Estimated by a model fitted to DFT

ML-predicted r2SCAN+rVV10 predicts that Pnma NiSi(001) on 4H SiC(11-20) (remark: this method failed a lab check: work of separation) has a work of separation of 2.88 J/m². ML-predicted r2SCAN+rVV10 predicts that WSe2(0001) (P63/mmc)/InF3(11-20) (R-3c) has a work of separation of 0.32 J/m². ML-predicted r2SCAN+rVV10 predicts that Cmcm CaAg(111) on P63/mmc Hf(10-11) has a work of separation of 2.24 J/m². ML-predicted r2SCAN+rVV10 gives ErMg(111) (Pm-3m)/RbPrSe2(0001) (R-3m) (remark: this method failed a lab check: work of separation) a work of separation of 0.4 J/m². ML-predicted r2SCAN+rVV10 predicts that Ti2C(100) (Fd-3m)/ZnGa2O4(100) (Fd-3m) (remark: this method failed a lab check: work of separation) has a work of separation of 3.53 J/m². ML-predicted r2SCAN+rVV10 predicts that P6222 NbGe2(10-11) on Pbcn BiVO4(010) (remark: this method failed a lab check: work of separation) has a work of separation of 1.1 J/m². ML-predicted r2SCAN+rVV10 gives ZrO2(111) (Fm-3m)/RbN3(100) (I4/mcm) a work of separation of 0.58 J/m². ML-predicted r2SCAN+rVV10 predicts that P63/mmc Os(0001) on P3121 GeO2(10-10) (remark: this method failed a lab check: work of separation) has a work of separation of 3.48 J/m².